# Estimates from a network trained on simulations for known or invented materials (not simulated directly)

Compound & Symmetry & System & Method & Remark & Result \\
\hline
Si2O3(SO3) & C2/m & - & ML-r2SCAN and HSE06 & - & clamped-ion dielectric permittivity ε(∞) 2.4 \\
Y5Sn3 on Ge(111) & - & - & ML-r2SCAN with HSE06 band edges & this method failed a lab check & electron barrier height 0.4 eV \\
Ga in Al at 850 K & - & - & ML-r²SCAN & - & segregation free energy at grain boundaries (ΔF$_{seg}$) -0.2 eV \\
interface of germanium with Al$_x$Ga$_{1-x}$As (x = 0.4375), coherently strained to (001)-oriented Al$_{0.4375}$Ga$_{0.5625}$As & - & - & ML-HSE06 with spin–orbit coupling & this method failed a lab check & electron barrier from Ge into Al$_{0.4375}$Ga$_{0.5625}$As 0.3 eV \\
yttrium ruthenium aluminum germanide Y$_2$RuAl$_4$Ge$_2$ & #139 & (100) surface plane & ML-r²SCAN & - & vacuum work function 4.1 eV \\
BL Na$_2$MgSi$_2$O$_6$(H$_2$O)$_2$ & - & - & ML-r2SCAN+rVV10 & this method failed a lab check & separation work 0.41 J m-2 \\
CaFe2O4-type Y$_2$SrO$_4$ & - & substitutional zirconium on the yttrium site & ML-r2SCAN with HSE06 band edges & further charges may be stable & (+1/0) charge transition level above the VBM 4.9 eV \\
melt-quenched amorphous Hf$_{0.56}$Si$_{0.42}$Sr$_{0.02}$O$_{1.98}$ & - & - & ML-r2SCAN with HSE06's shift & a learned potential made the glass; this method failed a lab check & predicted optical band gap E$_g$ from the Tauc plot 5.9 eV \\
melt-quenched amorphous Ge$_{0.49}$Sb$_{0.16}$Se$_{0.35}$ & - & - & ML-r2SCAN with HSE06's shift & a learned potential made the glass; this method failed a lab check & predicted optical band gap E$_g$ from the Tauc plot 0.5 eV \\
francium magnesium hydride Fr$_2$MgH$_4$ & #139 & - & ML-r²SCAN & - & hole mass 1.3 m₀ \\
Ta$_2$FeCu intermetallic & #123 & - & ML-r²SCAN & - & ω$_p$ 4.5 eV \\
melt-quenched amorphous Al$_{0.44}$Si$_{0.35}$W$_{0.21}$O$_{1.99}$ & - & - & ML-r²SCAN & a learned potential made the glass & static dielectric constant ε$_0$ 6.1 \\